# Values estimated by a neural network

Calculations on Ag2PtIn in P4/mmm with ML-r2SCAN meta-GGA yield a plasma energy of 7.00 eV.